## Mo$_{2}$BiCdZn in R-3m, #166
ML-r2SCAN+rVV10 results
net moment: 0.00 μB per atom

## B$_{3}$Se$_{4}$ in R-3m, #166
ML-r2SCAN+rVV10 results
net moment: 0.00 μB per atom

## CoMnCaP$_{2}$ in Pmm2, #25
ML-r2SCAN results
longitudinal sound speed: 5.3 km/s

## ZrPbO$_{4}$ in P2$_{1}$/c, #14
ML-r2SCAN with spin–orbit coupling results
conduction spin splitting: 0 meV

## ordered LaGe$_{0.5}$Sn$_{2.5}$ in Pbam, #55
ML-r2SCAN results
states at Fermi level: 0.54 per eV per atom

## Zn4AuMo in F-43m, neutral Mo vacancy, Mo-rich
ML-r2SCAN results
change of net moment: 0.0 μB

## LaYAlCu2Te4 in C2/m
ML-r2SCAN+rVV10 results
highest plasma frequency: 2.6 eV

## K6CdO4 in P63mc, at 300 K
ML-r2SCAN results
lattice thermal conductivity: 1.4 W/(m K)